Estimates, from a fitted model

# ML-estimated indentation hardness [GPa]; ML-estimated total thermal conductivity [W/(m K)]; ML-estimated formation enthalpy [eV per atom]
Mn2FeC is 9, 9.7, -0.09
NdGa6 is 3.6, 20.4, -0.37
Sn0.68In0.32Bi2Te4 is 0.63, 0.59, -0.26
Bi₃Se₂LiO₁₁ is 3.3, 1.14, -1.21